Surrogate-model predictions

At the ML-estimated HSE06 level, the first-neighbour pair formed by Na occupying one Si site and Na on the Si sublattice in HfSiO4 (I41/amd) shows a pair binding energy at total charge -6 of -2.15 eV.